Q: What does ML-r2SCAN+rVV10 give for InYbBr6 (Cmcm)?
A: The mh* is 2.22 m_e.

Q: What does ML-r²SCAN give for AcSnF7 (P2_1)?
A: The mh* is 16.8 m_e.